A fitted model's guesses for known or invented materials (not first-principles results):

Task: estimate the ML-r2SCAN+rVV10 result for C₂Nb₄SSb [P6̄m2, no. 187].
Answer: plasma frequency 4.75 eV

Task: estimate the ML-r²SCAN result for Al₄PdPt₃Y₂ [P4̄m2, no. 115].
Answer: plasma frequency 4.57 eV

Task: estimate the ML-r²SCAN result for NbNi₆Sc [P6₃/mmc, no. 194].
Answer: plasma frequency 2.26 eV

Task: estimate the ML-r²SCAN result for LaY₃ [Cmmm, no. 65].
Answer: plasma frequency 2.91 eV